Estimated by a model fitted to DFT

MgBr₂(0001) covered by Mo₂B(001) by estimated r²SCAN+rVV10 (remark: this method failed a lab check: work of separation) → work of separation 0.32 J/m²
P-421c Pd4S(100) on Fm-3m Ag(111) by estimated r²SCAN+rVV10 → work of separation 2.88 J/m²
Pm-3m TbZn(110) on P4/mmm MnIr(110) by estimated r²SCAN+rVV10 → work of separation 3.72 J/m²
InSe(0001) [P6₃/mmc] covered by ThN(100) by estimated r²SCAN+rVV10 (remark: this method failed a lab check: work of separation) → work of separation 1.29 J/m²
Ga(111) covered by ZrRu(111) by estimated r²SCAN+rVV10 → work of separation 4.16 J/m²
AgInTe₂(001) covered by hexagonal NbN(101̄0) by estimated r²SCAN+rVV10 (remark: this method failed a lab check: work of separation) → work of separation 0.53 J/m²
Cu₂O(111) covered by InS(010) by estimated r²SCAN+rVV10 → work of separation 1.24 J/m²
P42/nmc HfO2(100) on R-3m Cs2O(0001) by estimated r²SCAN+rVV10 → work of separation 0.39 J/m²
I4/mcm Hf2Ge(211) on Fm-3m ZrC(100) by estimated r²SCAN+rVV10 → work of separation 2.47 J/m²
P42/n Nb3Si(100) on P6/mmm ScB2(11-20) by estimated r²SCAN+rVV10 → work of separation 4.45 J/m²
BaO(100) covered by Mo₃Ga(110) by estimated r²SCAN+rVV10 (remark: this method failed a lab check: work of separation) → work of separation 1.75 J/m²
Lu₂Ti₂O₇(100) covered by Re(0001) by estimated r²SCAN+rVV10 (remark: this method failed a lab check: work of separation) → work of separation 1.27 J/m²
CuS₂(110) covered by NiAl(110) by estimated r²SCAN+rVV10 → work of separation 1.86 J/m²
Ti₃AlC(100) covered by tetragonal YSi₂(001) by estimated r²SCAN+rVV10 → work of separation 2.62 J/m²
Pm-3m TbZn(100) on Pnma ThS2(001) by estimated r²SCAN+rVV10 (remark: this method failed a lab check: work of separation) → work of separation 2.28 J/m²
Ag₃Sn(001) covered by TiAl₃(001) by estimated r²SCAN+rVV10 → work of separation 2.29 J/m²